Machine-learning estimates, not calculations

[ML-estimated r2SCAN+rVV10] HfPdSn(100)/ZnTe(110) stack: interface separation energy = 1.13 J m-2
[ML-estimated r2SCAN+rVV10] HfSi(001)/Pt2Si(101) stack: interface separation energy = 3.42 J m-2
[ML-estimated r2SCAN+rVV10] Fe(110)/tetragonal BaTiO3(210) stack (remark: this method failed a lab check: work of separation): interface separation energy = 1.77 J m-2
[ML-estimated r2SCAN+rVV10] TiSe(10-10)/BaMgF4(010) stack (remark: this method failed a lab check: work of separation): interface separation energy = 0.26 J m-2